# Machine-learning estimates

an ML model of the study of adsorption in HSE06 (starting from r²SCAN's structures) predicts that tetragonal intermetallic VNi(112) [P4/mmm] has an adsorption energy of CO by HSE06 of -2.52 eV. ML-r²SCAN+rVV10 with HSE06 band edges gives BaF2(110) (Fm-3m)/Zr3GeO8(001) (I-42m) a valence offset (film less substrate) of -1.66 eV.